Crystal & Space group & Case & Theory & Remark & Result \\
\hline
ordered Ba$_{0.5}$Ca$_{0.5}$InBr$_{3}$ & P1, no. 1 & - & ML-r2SCAN+rVV10 & - & mean electron effective mass 1.04 electron masses \\
Mg$_{14}$CoMnS$_{16}$ & No. 123 & neutral S vacancy, μ_S at the S-rich limit & ML-r2SCAN+U & - & formation energy 4.04 eV \\
MgSnN$_2$ & No. 166 & Mg on the Sn site & ML-r2SCAN with HSE06 band edges & further charges may be stable & transition level above valence band (0/-1) 0.30 eV \\
crystalline IrW deposited on amorphous ZrO$_2$, with 7 O/nm² at the interface & - & - & ML-r²SCAN & a learned potential made the glass & unrelaxed work of separation 2.60 J/m² \\
SrTa$_2$N$_4$ & No. 63 & N self-interstitial, defect formation energy minimized over growth conditions & ML-r2SCAN with HSE06 band edges & further charges may be stable & formation energy with Fermi level in mid gap 2.88 eV \\
Pb$_4$Ga$_4$GeS$_{12}$ & No. 114 & - & ML-HSE06+D3 & - & predicted band gap 3.07 eV \\
KSn$_2$Br$_5$ & No. 140 & - & ML-HSE06 & - & electronic permittivity 4.64 \\
Co (0001)/Sr-terminated SrMoO$_3$ (001) (cubic perovskite structure) interface & - & - & ML-r2SCAN+rVV10 & this method failed a lab check & work of separation 1.45 J/m² \\
Mg$_{0.375}$Zn$_{0.625}$S/AlP$_{0.125}$As$_{0.875}$ heterostructure, pseudomorphic on Ge(110) & - & - & ML-HSE06+SOC & this method failed a lab check & hole barrier from the first layer into the second -1.47 eV \\
MoTc$_2$B & No. 63 & - & ML-r²SCAN & - & plasma frequency 4.47 eV \\
C$_3$H$_6$NFeO$_4$ & No. 14 & - & ML-r2SCAN+rVV10 & - & hole mass 13.6 m_e \\
MgCdGe$_2$N$_4$ & No. 82 & Li at the Mg position & an ML model of the study of a defect (r2SCAN, against HSE06's band edges) & further charges may be stable & defect's formation energy in mid-gap, under the growth that favours it 1.62 eV \\
ZnGaGeO$_x$ glass (Zn:Ga:Ge = 52:33:15) & - & - & ML-r²SCAN & a learned potential made the glass & static dielectric constant 11.6 \\
amorphous La$_{0.6}$Ga$_{0.4}$O$_{1.5}$/GaN gate stack & - & - & ML-r2SCAN with hybrid band edges & a learned potential made the glass; this method failed a lab check & electron barrier 1.44 eV \\
MnZnCu2Si2Au2Se8 & I-42m & - & ML-r²SCAN & without LO-TO splitting & highest zone-center phonon frequency 408 cm⁻¹ \\
ZrIn$_6$Zn$_5$ & No. 65 & - & ML-r²SCAN & - & plasma frequency 5.03 eV \\
IrTe$_2$–single-layer PtTe$_2$ interface & - & - & ML-r2SCAN+rVV10 with HSE06 band edges & this method failed a lab check & electron barrier 0.74 eV \\
hexagonal NbN (10$\bar{1}$0)/hexagonal MoSe$_2$ (0001) & - & - & ML-r2SCAN+rVV10 & this method failed a lab check & work of separation 0.42 J/m² \\
Sr$_3$Y$_5$Al$_3$FeSi$_5$ & No. 189 & (11$\bar{2}$1) slab & an ML model of the study of adsorption in HSE06 (starting from r2SCAN+D4's structures) & - & adsorption energy of CO by HSE06 -2.18 eV \\
Ca$_{12}$VSn$_3$ & No. 47 & - & ML-r²SCAN & - & bulk modulus 29.3 GPa \\
Ra2La2PbTe2O12 & R-3 & (01-12) surface, from the bulk band edges & ML-r2SCAN+U & - & ionization potential 4.65 eV \\
CaZn$_3$SiN$_4$ & No. 88 & (110) slab, from the bulk band edges & ML-HSE06 & - & ionization potential 4.40 eV \\
Ga$_{0.1875}$Al$_{0.8125}$As/In$_{0.875}$Ga$_{0.125}$As$_{0.375}$P$_{0.625}$ heterostructure, pseudomorphic on InP(001) & - & - & ML-HSE06+SOC & this method failed a lab check & electron barrier from the first layer into the second -0.55 eV \\
Zr5SbSn3 & P63/mcm & neutral Sn vacancy, Sn-rich & ML-r²SCAN & - & formation energy 3.58 eV \\
GaSb2O6 & P42/mnm & - & ML-r²SCAN & - & formation energy -1.56 eV per atom \\
phosphorus pentoxide glass & - & - & ML-r2SCAN+rVV10 & a learned potential made the glass & formation energy -2.18 eV/atom \\
PtIn$_2$/Ge (111) Schottky junction & - & - & ML-r²SCAN & - & interface energy 0.72 J/m² \\
Cs$_2$NaLi$_2$P$_6$N & No. 194 & - & ML-HSE06 & - & predicted band gap 1.89 eV \\
Li2TiSiO5 & P4/nmm & - & ML-r²SCAN & - & electronic permittivity 3.35 \\
Na$_2$GdTcO$_6$ & No. 14 & (011) slab & ML-r²SCAN & - & ionization potential 5.03 eV \\
ZnMnGeO$_4$ & No. 62 & - & ML-r2SCAN+U and PBEsol+U & - & electronic permittivity 3.98 \\
PbZrAlO$_x$ glass (Pb:Zr:Al = 68:22:10) & - & - & ML-r2SCAN+rVV10 & a learned potential made the glass & Young's modulus 42.3 GPa \\